Estimated by a model fitted to DFT

Task: estimate the estimated r2SCAN+rVV10 result for Fd-3m YRh2 (111) on P6/mmm ZrB2 (10-11).
Answer: work of separation W_sep 3.57 J/m^2

Task: estimate the estimated r2SCAN+rVV10 result for Im-3m W (110) on P213 RhSi (100).
Answer: work of separation W_sep 4.38 J/m^2